Neither calculated nor measured, every value below is a machine-learned model's estimate of what the named method would find. Some random noise has been added.

[estimated HSE06] The defect-pair binding energy (all species neutral, positive for attraction) for one Ru atom in an interstitial position adjacent to substitutional Ca on the Si site in SiGe (F-43m) is 2.17 eV.
Checked the estimated r2SCAN best-site segregation energy (interface minus semiconductor interior) for one Cu atom in an interstitial position sitting between the TiAl film and the SiGe(001) surface (remark: an idealized interface) and got -2.34 eV.
Turning to the Ti_i defect in the first coordination shell of Ba substituting for Si in 3C-SiC, the estimated HSE06 binding energy (drop in energy from two distant neutral defects to one neutral pair) amounts to 2.9 eV.
The estimated HSE06 value of the pairwise binding energy for a single O interstitial and an extra Cl atom between lattice sites side by side in SiC (F-43m) (remark: all defects neutral) is about 1.2 eV.
The estimated HSE06 result for the neutral binding energy (referenced to the two isolated neutral defects, positive if pairing is favoured) of the nearest-neighbour pair of one Cd atom in place of a host Al atom and one Na atom in an interstitial position in α-Al2O3 is 6.8 eV.
The short answer is that the estimated r2SCAN interface segregation energy (referenced to the dopant inside the semiconductor, negative if the best interface site attracts it) for a substitutional Ga atom at the plane of contact between C49-TiSi2 (C49) and Ge(001) (remark: an idealized interface) is -0.4 eV.
The estimated HSE06 number for the defect-defect binding energy of the Re-on-In substitution immediately neighbouring one Pd atom in an interstitial position in bixbyite In2O3 (remark: all defects neutral) is 0.61 eV.
The relaxed separation work (lower of the values for leaving the impurity on the film or on the substrate) obtained with estimated r2SCAN+rVV10 for NiAl(110) on N-ended TaN(11-21) (ε-TaN structure) with 0.33 ML of Si trapped beneath the film (remark: this method has passed no lab check, and failed one on pairs that react) is about 2.4 J/m2.
The estimated HSE06 result for the pairwise binding energy of Cu at a site normally held by Si immediately neighbouring the H interstitial in SiGe, ordered as zinc blende (the real alloy is random) (remark: all defects neutral) is 1.95 eV.
Checked the estimated HSE06 interstitial binding energy (relative to the existing neutral cluster and a distant neutral interstitial, positive if bound) for germanium containing an extra Cl atom between lattice sites attached to a dopant-vacancy complex of composition C4V and got 3.2 eV.
Note on Y substituting for Ge paired with one Zr atom in an interstitial position at nearest-neighbour distance in germanium: pair binding energy (energy of the isolated neutral defects minus that of the neutral pair) with estimated HSE06 is 2.0 eV.
System: substitutional Y and the Pt interstitial on neighbouring sites in Ge; functional: estimated HSE06; pair binding energy (energy of the isolated neutral defects minus that of the neutral pair): 2.59 eV.
